The following values are all machine-learning estimates of the named functional's results, rather than calculations or measurements. Some random noise has been added.

The predicted interface segregation energy (lowest-energy interface site minus semiconductor bulk site) for an interface between W2B and Ge(110) containing the N_i defect (remark: an idealized interface), using estimated r2SCAN, is -1.7 eV.
[estimated r2SCAN] The dopant segregation energy (best interface site relative to the semiconductor interior, negative if the interface is preferred) for B on a host lattice site at the boundary between Ge(111) and a film of Nb3Ge (A15) (remark: an idealized interface) is -1.6 eV.
We report the estimated r2SCAN segregation energy (dopant energy at the best interface site minus that inside the semiconductor) for the ScP/Si(001) heterointerface hosting a substitutional C atom (remark: an idealized interface) as about 0.5 eV.
The estimated r2SCAN result for the bulk-to-interface segregation energy of a single F interstitial at the interface of Si(001) with an overlayer of Be5Au (remark: an idealized interface) is about -2.6 eV.
[estimated r2SCAN] The segregation energy (minimum dopant energy over interface sites minus its energy within the semiconductor) for S occupying one Ge site at the Ge(001) face beneath a layer of amorphous Ga2O3 (remark: an idealized interface; a learned potential made the glass) is -1.29 eV.
The estimated r2SCAN functional places the dopant segregation energy for Ag at an interstitial site at the interface of Si(001) with an overlayer of amorphous Zr0.6Tm0.4O1.54N0.17 (remark: an idealized interface; a learned potential made the glass) at about -2.84 eV.
Here the segregation energy (final minus initial energy as the dopant leaves the semiconductor interior for the best interface site) for a single Ge atom replacing Si at an interface site in the amorphous Zn0.7Zr0.3O1.3/Si(001) stack (remark: an idealized interface; a learned potential made the glass) is given by estimated r2SCAN as about 0.1 eV.
Evaluating the energy of segregation (dopant at the optimal interface site minus dopant in the semiconductor) for the La/Ge(001) heterointerface hosting a substitutional S atom (remark: an idealized interface) with estimated r2SCAN gives -5.7 eV.
Q: What is the estimated r2SCAN segregation energy (best interface site versus semiconductor bulk, negative values favour pile-up) for a substitutional Mg atom where amorphous Ta0.7Ga0.3O2.2 meets Si(001) (remark: an idealized interface; a learned potential made the glass)? A: -2.9 eV.
The estimated r2SCAN number for the segregation energy (energy change on moving the dopant from inside the semiconductor to its most stable interface site) of the TiNiGa/Ge(110) interface with the Ga_Ge substitutional defect (remark: an idealized interface) is -0.4 eV.
Our estimated r2SCAN estimate of the interfacial segregation energy (energy at the preferred interface site, taking the semiconductor interior as zero) for a substitutional In atom where YGe meets Si(111) (remark: an idealized interface) is -1.41 eV.
